Calculated results with some random noise added

Compound; Space group; Case; Method; Result
α-Al2O3; -; Hf_Al substitutional defect adjacent to the Mg_Al substitutional defect; approximate HSE06; binding energy of the neutral pair 6.38 eV
monoclinic HfO2; P21/c; Lu on Hf's site next to a vacancy of O; approximate HSE06; charge-neutral pair binding energy 4.61 eV